# Learned estimates of DFT results for materials that may not exist

Mg2TeSe [P3m1]
functional: ML-r2SCAN with spin–orbit coupling
spin-orbit-induced spin splitting in the conduction band: 0 meV

NiIr2 [Immm, orthorhombic]
functional: ML-r²SCAN
universal anisotropy factor A_U: 0.4

Mg2Se3 [C2/c, monoclinic], T = 300 K
functional: ML-r2SCAN+rVV10
LTC along the c-axis: 3.1 W/(m·K)

SrP [P-62m]
functional: ML-r²SCAN
F_vib(50 K): 31 meV atom⁻¹

Sr8N2O [C2/m, monoclinic]
functional: ML-r2SCAN+rVV10
longitudinal sound velocity v_L: 3.2 km/s

AuGaGe [F-43m, cubic]
functional: ML-r²SCAN
elastic modulus c12: 91 GPa

TlPbBi2NiV3O13 [P1, triclinic]
functional: ML-r²SCAN
energy advantage of parallel spin alignment over the best alternative arrangement: -2 meV per magnetic atom

AgAu6Al4 [I-42m, tetragonal]
functional: ML-r²SCAN
ω_p,max: 5.3 eV